Approximate values from a learned model (not simulated directly).

Q: What does ML-HSEsol give for Mg2SbF (space group R-3m)?
A: The estimated VBM–CBM gap is 0.54 eV.

Task: estimate the ML-r²SCAN+rVV10 with HSE06 band edges result for the point defect Gd_Sr in Sr4SbAsO (space group I4mm) (remark: further charges may be stable; 4f levels left out).
Answer: donor level (+1/0) above Ev 1.73 eV

Q: What does ML-r²SCAN+rVV10 with HSE06 band edges give for tantalum diarsenide (20-1)/calcium oxide (100) (remark: this method failed a lab check)?
A: The ΦBn is 3.54 eV.

Q: What does ML-DD-RSH-CAM give for the point defect Vac_Ge in SrGe2P2 (space group P42mc) (remark: further charges may be stable)?
A: The donor level (+1/0) above Ev is 0.20 eV.

Task: estimate the ML-HSE06 + SOC result for the AlxGa1−xSb (x = 0.5)/InxAl1−xAs (x = 0.4375) heterojunction on GaSb(001) (remark: this method failed a lab check).
Answer: Ev(Al0.5Ga0.5Sb) - Ev(In0.4375Al0.5625As) 0.50 eV

Task: estimate the ML-r²SCAN+rVV10 result for amorphous In72Ga28 oxide (remark: a learned potential made the glass).
Answer: formation energy per atom -1.84 eV atom⁻¹

Q: What does ML-r²SCAN+U, with HSE06's ε∞ give for Fr2KV3F12 (space group R-3)?
A: The static dielectric constant κ is 6.9.

Q: What does ML-DFT-r2SCAN give for BaBiIn4 (space group Pmma)?
A: The bare plasma frequency ωpl is 4.12 eV.

Q: What does an ML model of a dielectric-dependent hybrid + SOC give for the β-Al0.75In0.5Ga0.75O3/β-(AlxIn1−x)2O3 (x = 0.75) heterojunction on β-Ga2O3(010) (remark: this method failed a lab check)?
A: The Ec(β-Al1.5In0.5O3) - Ec(β-Al0.75In0.5Ga0.75O3) is 0.88 eV.

Task: estimate the ML-r²SCAN with HSE06 band edges result for the point defect S_N in anosovite-type tantalum(V) nitride (remark: further charges may be stable).
Answer: donor level (+1/0) above Ev 2.27 eV

Q: What does ML-DFT-r2SCAN give for a solid solution of oxygen in copper at a temperature of 850 K?
A: The grain boundary segregation free energy is -0.79 eV.

Q: What does ML-DFT-r2SCAN give for a film of Ta2Ni on c-BN(110)?
A: The interface energy is 3.65 J m-2.

Task: estimate the ML-r²SCAN+rVV10 with HSE06 band edges result for α-silicon nitride-type silicon nitride (0001) covered by gallium(010).
Answer: ΦBn 3.80 eV

Task: estimate the ML-DFT-r2SCAN result for CsGaH3 (space group P-3m1).
Answer: hole effective mass 1.17 m0

Q: What does ML-r²SCAN+rVV10 with HSE06 band edges give for a gadolinium titanate (110)/strontium titanate (110) stack (remark: 4f levels left out)?
A: The Ev(Gd2Ti2O7) - Ev(SrTiO3) is -0.55 eV.

Task: estimate the ML-DFT-r2SCAN result for the neutral point defect Vac_Fe in Cu2FeS3 (space group Pmmn) (Fe-rich conditions).
Answer: energy of formation 2.34 eV

Q: What does ML-DFT-r2SCAN give for Te3SO12 (space group P-1)?
A: The shear modulus μ is 58 GPa.

Task: estimate the ML-r²SCAN+rVV10 result for Pnnm PtGe2(101) on I4/m Ta4N5(100), fit 2 (remark: this method failed a lab check).
Answer: work per unit area to separate the interface into two free surfaces 2.17 J m-2

Task: estimate the ML-DFT-PBEsol result for a (10-11) slab of SrCr6S8 (space group R-3).
Answer: E_surf 0.67 J m-2

Q: What does ML-DFT-r2SCAN give for P in dilute solid solution in Y (yttrium) (space group P63/mmc)?
A: The enthalpy of dissolution of the solute from its elemental form is -2.15 eV.

Task: estimate the ML-DFT-r2SCAN result for Al9As8N (space group P31m).
Answer: shear modulus μ 47.8 GPa

Q: What does ML-DFT-r2SCAN give for the neutral point defect Vac_In in InGeS (space group R-3m) (In-rich conditions)?
A: The energy of formation is 2.79 eV.

Task: estimate the ML-r²SCAN+rVV10 result for a (0 0 1) slab of SrSn2Br6 (space group C2/m).
Answer: E_surf 0.13 J m-2

Q: What does ML-r²SCAN+rVV10 give for niobium nitride (001) covered by cadmium(0001) (remark: this method failed a lab check)?
A: The reversible work per unit area to separate the interface into two free surfaces is 1.12 J m-2.